README: all listed values are machine-learned estimates of what the stated method would give and should not be cited as calculations or measurements. Some random noise has been added.

Question: For germanium containing the Au_i defect attached to a vacancy decorated with four As on adjacent substitutional sites, what is the trapping energy (energy released when the neutral cluster binds one more neutral interstitial) in ML-predicted HSE06? Answer: 3.0 eV.
Based on ML-predicted r2SCAN+rVV10, the relaxed interfacial work of separation for the Ag(111)/pseudobrookite-type Ta3N5(110) junction incorporating an amount of Ti equivalent to 0.56 ML (remark: this method failed its lab check) is estimated at about 2.4 J/m2.
For the interfacial segregation energy of Mg substituting for Si at the interface that Si(001) forms with amorphous Ga0.9Al0.1O1.5 (remark: an idealized interface; a learned potential made the glass), ML-predicted r2SCAN yields -0.58 eV.
ML-predicted HSE06 defect-pair binding energy for the Ru interstitial with one Co atom in an interstitial position as its nearest neighbour in silicon (remark: all defects neutral): 1.55 eV.
With the ML-predicted HSE06 functional, the binding energy (cost of moving the two defects far apart, all species neutral) for the nearest-neighbour configuration of N at an interstitial site and Si at a site normally held by C in C (Fd-3m) works out to 1.0 eV.
When a substitutional W atom paired with the Fe_i defect at nearest-neighbour distance in Ge is treated with ML-predicted HSE06, the defect-pair binding energy (all species neutral, positive for attraction) is 2.33 eV.
Density functional theory with ML-predicted r2SCAN puts the best-site segregation energy for substitutional Zn on the Si site at the Cr3Si/SiGe(001) interface (remark: an idealized interface) at -1.43 eV.
Our ML-predicted r2SCAN estimate of the segregation energy per atom (most stable interface position minus a position inside the semiconductor) for the VSi2/SiGe(001) interface with interstitial Ru (remark: an idealized interface) is -2.7 eV.
In the case of the H interstitial immediately neighbouring Hf on the B sublattice in bulk hexagonal BN, the pair binding energy (neutral charge states, negative if unbound) from ML-predicted HSE06 is 1.9 eV.
In this work, the interfacial dopant segregation energy for an interstitial vanadium atom at the junction of ZrNi3 (relaxed from COD 1523228) and Si(001) (remark: an idealized interface) at the ML-predicted r2SCAN level is -1.9 eV.
Using ML-predicted HSE06, we find that the attachment energy (one extra neutral interstitial joining a neutral cluster, positive if bound) for a vacancy whose nearest neighbours include two Ga in Si (Fd-3m) after capturing an interstitial Sc atom is 2.4 eV.
For the segregation energy (energy change on moving the dopant from inside the semiconductor to its most stable interface site) of Cl at an interstitial site sitting between the LaZn5 film and the Ge(001) surface (remark: an idealized interface), ML-predicted r2SCAN yields about -3.6 eV.
As for an interface holding S impurities at 1.2e15 cm⁻² between In(101) and Mo2C(111) (ζ-Fe2N structure) (remark: not checked against measurements), the relaxed separation work with ML-predicted r2SCAN comes out at about 1.5 J/m².
